Machine-learning estimates, not calculations

{"formula": "zinc-blende CdTe", "case": "complex formed by an interstitial Fe atom and an interstitial vanadium atom", "xc": "ML-predicted HSE06", "binding energy of the complex (isolated defects minus complex) for neutral defects [eV]": 0.35}
{"formula": "HfZrO4", "sg": "Pc", "case": "interstitial H in the first coordination shell of Fe on the Zr sublattice, an ordered alloy", "xc": "estimated HSE06", "neutral binding energy [eV]": 4.56}
{"formula": "tetragonal SrTiO3", "case": "Be_Ti-N_O pair", "xc": "ML-estimated HSE06", "binding energy (positive if they attract) (Be_Ti(-2) + N_O(-1) → Be_Ti–N_O(-3)) [eV]": -0.29}
{"formula": "sphalerite (ZnS)", "case": "nearest-neighbour configuration of one Re atom in place of a host Zn atom and the S vacancy", "xc": "surrogate HSE06", "remark": "shallow levels aren't counted", "transition level above valence band (0/-1) [eV]": 2.49}
{"formula": "diamond (C)", "case": "interstitial O and the Cr_i defect on neighbouring sites", "xc": "ML-HSE06", "complex binding energy for total charge -1 [eV]": 4.16}
{"formula": "diamond cubic Si", "case": "Ag_Si-Al_Si pair", "xc": "ML-predicted HSE06", "charge-conserving binding energy for Ag_Si(0) + Al_Si(-1) → Ag_Si–Al_Si(-1) [eV]": 0.75}
{"formula": "YF3", "sg": "Pnma", "case": "interstitial Hf atom in charge state +4, orthorhombic", "xc": "ML-estimated r2SCAN", "rate-limiting migration barrier [eV]": 2.25}
{"formula": "baddeleyite-type HfO2", "case": "C_Hf substitutional defect and K at an interstitial site side by side", "xc": "estimated HSE06", "binding energy evaluated at mid-gap [eV]": 1.19}
{"formula": "rock-salt MgO", "case": "nearest-neighbour configuration of one Cu atom in an interstitial position and one Cr atom in an interstitial position", "xc": "ML-estimated HSE06", "binding energy (positive if they attract) (Cr_i(+2) + Cu_i(+2) → Cr_i–Cu_i(+4)) [eV]": -1.09}
{"formula": "alpha-Al2O3", "sg": "R-3c", "case": "C on the O site next to an extra, interstitial F atom", "xc": "ML-HSE06", "binding energy for E_F pinned at the valence band's top [eV]": 1.79}
{"formula": "α-quartz SiO2", "case": "copper replacing a silicon atom paired with a Zr_Si substitution", "xc": "ML-predicted HSE06", "binding energy in the neutral charge state [eV]": 0.76}
{"formula": "β-Si3N4", "case": "K replacing a Si atom paired with a vacant N site", "xc": "estimated HSE06", "binding energy associated with K_Si(-1) + v_N(+1) → K_Si–v_N(0) [eV]": 4.44}